Estimates only: a machine-learned model predicted what each named method would give, and no value below is a calculation or measurement. Some random noise has been added.

Here the interfacial work of separation for the Ag(111)/VSi₂(112̄1) junction incorporating 5.7e14 atoms/cm² of Mn (remark: not checked against measurements) is given by estimated r²SCAN as 1.98 J/m2.
The relaxed interfacial work of separation for an overlayer of Bi(0001) on corundum-structured Al₂O₃(0001) with Cl at 11.7 atoms per nm² at the buried interface (remark: this method failed a lab check: a work of adhesion's change between two substrates), according to estimated r2SCAN+rVV10, is 0.9 J/m2.
Our estimated HSE estimate of the binding energy of the complex (neutral pair from neutral constituents, positive means attraction) for the complex formed by a substitutional Cl impurity at the O site and a substitutional Hf impurity at the Ti site in tetragonal SrTiO$_3$ (I4/mcm) is 0.6 eV.
Result for a Mo–Be defect pair (Mo_i–Be_Si) in silicon, estimated HSE level, association energy (positive = bound) for neutral defects: 2.2 eV.
